Compound, Method, Remark, Effective workfunction Φ_eff [eV]
Mg₃Zr/silica interface, ML-DFT-r2SCAN, a learned potential made the glass; this method failed a lab check, 3.33